Rough figures, taken from calculations and perturbed at random.

The approximate HSE06 + spin-orbit coupling result for the ΔE_c (second layer relative to the first layer) of the InxAl1−xP (x = 0.1875)/InxGa1−xP (x = 0.6875) heterojunction, pseudomorphic on GaAs(110) is -0.04 eV.
The short answer is that the approximate DFT-HSE06 pair binding energy (neutral defects, energy released on pairing) for Hf on Al's site next to Si on Al's site in rhombohedral LaAlO3 (R-3c) is -0.5 eV.
Method: approximate DFT-HSE06; property: E(4+/5+) - E_VBM; structure: the Ge_Zr–N_O complex in m-zirconium dioxide (remark: Ge_Zr–N_O(+5) has rearranged away from the named sites); value: 0.4 eV.
In approximate r²SCAN with HSE06 band edges, the Schottky barrier to the conduction band associated with Si(110) covered by MoP (remark: this method failed its lab check) is 0.04 eV.
The binding energy of the solute-vacancy pair (positive when bound) for Ru migration by the vacancy mechanism in Cu (Fm-3m, fcc, on Cu's site, paired with a vacancy of Cu), according to approximate DFT-r2SCAN, is about 0.01 eV.
According to approximate DFT-HSE06, the pair binding energy (neutral defects, energy released on pairing) for the Li_Mg–Ti_Mg complex in magnesia equals 5.33 eV.
Based on approximate DFT-r2SCAN, the free energy of solute segregation to grain boundaries for indium in tungsten at 750 K is estimated at -1.5 eV.
Our approximate PBE0 estimate of the pair binding energy ((Ca_Zr–Ge_Zr)^4- formed from Ca_Zr^2- + Ge_Zr^2-, energy released on pairing) for the Ca_Zr–Ge_Zr complex in m-zirconium dioxide is about -0.51 eV.
The short answer is that the approximate r²SCAN+rVV10 with HSE06 band edges ΔE_v (bottom layer relative to the top layer) for MgAl2S4/MoSe2 bilayer (remark: this method failed a lab check: barrier for holes) is 0.35 eV.
Using approximate LDA (VASP, on a learned potential's structure, mesh ang: 40), we find that the segregation energy per point defect for Cu Σ5(310) GB + 2 O_i (sites 1, 2) + C_i (site 3) is -1.4 eV.
As for rhombohedral CaSnF6(01-12)/2H-AgAlO2(11-20), the ΔE_v (film relative to the substrate) with approximate r²SCAN+rVV10 with HSE06 band edges comes out at -3.78 eV.
